Ru7Rh in Fm-3m | ML-HSE06 | estimated band gap E_g 0.0 eV
Co3F27K7Sn2 in No. 15 | ML-PBEsol+U | high-frequency dielectric constant 2.4
InMg5 in No. 65 | ML-r2SCAN | estimated band gap E_g 0.0 eV
Ag2MgO4Sn in No. 12 | ML-r2SCAN | B_0 123 GPa
In0.375Al0.375Ga0.25As/In0.8125Al0.1875As0.9375P0.0625 heterostructure, (001) orientation, at the in-plane lattice constant of InP | ML-HSE06 with spin–orbit coupling (remark: this method failed a lab check) | valence band step from In0.8125Al0.1875As0.9375P0.0625 to In0.375Al0.375Ga0.25As -0.1 eV
melt-quenched amorphous SiO2-B2O3-GeO2 (molar ratio 74.4:11.1:14.4) | ML-r2SCAN with HSE06's shift (remark: a learned potential made the glass; this method failed a lab check) | estimated E_Tauc 6.6 eV
O4Sc5Se in No. 12 | ML-r2SCAN | estimated band gap E_g 0.0 eV
monoclinic Y2S3(10-1) with a body-centered tetragonal In(110) overlayer | ML-r2SCAN+rVV10 with HSE06 band edges (remark: this method failed a lab check) | φ_Bn 0.5 eV
Na2Y5Ta13Ga2C6 in P4/mbm | ML-r2SCAN | ħω_p 2.5 eV
Li3PuS6Sc2 in No. 12 | ML-r2SCAN | E_form -2.0 eV atom⁻¹
TaSi2/AlGaSb2(110) interface | ML-r2SCAN | interfacial energy γ 1.5 J/m2
tetragonal Ca4As2O(101)/monoclinic InTaO4(110) interface | ML-r2SCAN+rVV10 with HSE06 band edges | valence band step from InTaO4 to Ca4As2O 3.6 eV
Na2O7P4Rb2S7Zn2 in No. 14 | ML-DD-RSH-CAM with spin-orbit coupling | estimated band gap E_g 6.5 eV
I4PbPu in No. 15 | ML-r2SCAN+rVV10 | E_form -1.1 eV atom⁻¹
NaHfZr2N4 in R-3m | ML-r2SCAN | B_0 166 GPa
zirconium in titanium at 900 K | ML-r2SCAN | grain-boundary segregation free energy ΔG_seg -0.2 eV
amorphous SiO2/HfO2 with a mixed-oxide dipole layer (75% Y, 25% Ga) | ML-r2SCAN (remark: a learned potential made the glass; this method failed a lab check; the HfO2 is largely crystalline) | ΔV_th -0.29 V
Li-terminated γ-LiAlO2-structured LiAlO2(101)/Ag(001) interface | ML-r2SCAN+rVV10 (remark: this method failed a lab check) | W_sep 0.6 J/m2
m-LaO4V, substitutional molybdenum on the vanadium site | ML-HSE06 (remark: further charges may be stable) | (0/-) acceptor level above the valence band 4.8 eV
tetragonal CdSnP2(110)/tetragonal SrWO4(112) interface, coincidence cell 2 | ML-r2SCAN+rVV10 with HSE06 band edges | valence band step from SrWO4 to CdSnP2 3.4 eV
tetragonal CuGaSe2(110) grown on hexagonal MoTe2(0001) | ML-r2SCAN+rVV10 (remark: this method failed a lab check) | W_sep 0.3 J/m2
MnPd4Sn in No. 216 | ML-PBEsol | room-temperature resistivity 27 uOhm cm
Fm-3m Cs2PtCl6(100) on P-6m2 InSe(0001) | ML-r2SCAN+rVV10 with HSE06 band edges | valence band step from InSe to Cs2PtCl6 -0.9 eV
GaAs/Al0.6875In0.3125P heterostructure, (001) orientation, at the in-plane lattice constant of In0.0625Ga0.9375P | ML-HSE06 with spin–orbit coupling (remark: this method failed a lab check) | conduction band step from GaAs to In0.3125Al0.6875P -0.4 eV
TiPdGe/3C-SiC(001) interface | ML-r2SCAN | interfacial energy γ 1.5 J/m2
CCaMg in No. 155 | ML-r2SCAN+rVV10 | electron band mass 0.3 mₑ
NbPtSi/ZnSe(001) interface | ML-r2SCAN with HSE06 band edges (remark: this method failed a lab check) | φ_Bn 1.3 eV
Co2O8Zr3 in No. 212 | ML-HSE06 | E_form -2.8 eV atom⁻¹
MgN2Sn in No. 33, vacant nitrogen site | ML-DD-RSH-CAM (remark: further charges may be stable) | (+/0) donor level above the valence band 2.7 eV
Be7CdGe8N16 in No. 1 | ML-r2SCAN | high-frequency dielectric constant 5.1
melt-quenched amorphous Se30Te70 | ML-r2SCAN+rVV10 (remark: a learned potential made the glass) | density (d) 5.4 g/cm3
CrIr3 in No. 221, (111) surface plane | ML-RPBE | oxygen adsorption energy calculated with the RPBE functional 0.0 eV